Note: every value here is a machine-learned estimate of the named method's result; none was calculated or measured. Some random noise has been added.

The estimated r2SCAN+rVV10 prediction for the separation energy per unit area (after relaxation, impurity kept on the side that minimizes the energy) of an overlayer of Rh(001) on PdCoO2(01-12) (delafossite structure) with 4.6 atoms/nm² of N at the buried interface (remark: this method has passed no lab check, and failed one on pairs that react) is 1.9 J/m2.
According to estimated r2SCAN+rVV10, the impurity-modified work of separation for a layer of Pd(111) on a substrate of TiO2(101) (rutile structure) with 7.0 atoms of Ti per square nanometre sandwiched between them (remark: this method failed a lab check: a work of adhesion's change between two substrates) equals about 3.2 J/m².
Density functional theory with estimated HSE06 puts the defect binding energy (pair and separate parts all uncharged, positive means bound) for a pair of adjacent defects in Y2O3 comprising interstitial Sc and the Sb-on-Y substitution at 2.8 eV.
The table lists the estimated r2SCAN segregation energy for one B atom in place of a host Ge atom at the boundary between Ge(111) and a film of Sn (white tin) (remark: an idealized interface) as about -0.2 eV.
Question: For Ir(111) in contact with Pt-ended delafossite-type PtCoO2(0001) across an interface containing 4.2 atoms/nm² of B (remark: not checked against measurements), what is the relaxed film-substrate work of separation in estimated r2SCAN? Answer: 4.73 J/m².
The value we adopt for the estimated HSE06 neutral binding energy (referenced to the two isolated neutral defects, positive if pairing is favoured) of C at a site normally held by Si in the first coordination shell of the Sc_i defect in SiGe, ordered as zinc blende (the real alloy is random) is about 0.7 eV.
Within estimated HSE06, the pairwise binding energy for the P_N substitutional defect with the C interstitial as its nearest neighbour in bulk hexagonal BN (remark: all defects neutral) comes to 3.4 eV.
For the Ru(0001)/litharge-type PbO(001) boundary decorated with 4.2 atoms/nm² of H (remark: not checked against measurements), estimated r2SCAN gives the interfacial work of separation (both surfaces relaxed, impurity retained by the one that binds it more strongly) as 0.56 J/m².
Entry for interstitial Ag immediately neighbouring interstitial Nb in rutile TiO2: estimated HSE06 pair binding energy (neutral charge states, negative if unbound) = -0.29 eV.
According to estimated r2SCAN, the segregation energy (negative when the best interface site is more stable than a site inside the semiconductor) for one Nb atom in an interstitial position located at the Ge(111)/Hf5Ge3 boundary (remark: an idealized interface) equals about -3.24 eV.
